# Values estimated by a neural network

According to ML-DFT-r2SCAN, Ti6IrGa (Pm-3) has an ε2^inter(1 eV) of 46.4.
According to ML-DFT-r2SCAN, Y9In7Ga14Ru6 (P-1) has an ε2^inter(1 eV) of 30.8.
At the ML-DFT-r2SCAN level, RhZrCo2 (P4/mmm) shows an ε2^inter(1 eV) of 21.8.
At the ML-DFT-r2SCAN level, ZrNi9P5 (P6_3/mmc) shows an ε2^inter(1 eV) of 32.6.